# Output of a DFT surrogate for possibly hypothetical materials (not calculations)

Crystal & Space group & Case & Theory & Remark & Result \\
\hline
HgS & P3$_2$21 & In$_{\mathrm{Hg}}$ & an ML model of the study of a defect (r2SCAN+rVV10, against HSE06's band edges) & further charges may be stable & formation energy of the defect with the Fermi level at mid-gap, under growth conditions that favour it 0.22 eV \\
amorphous Zr$_{67}$Co$_9$B$_{13}$P$_{11}$ & - & - & ML-DFT-r2SCAN & a learned potential made the glass & density (d) 6.39 g/cc \\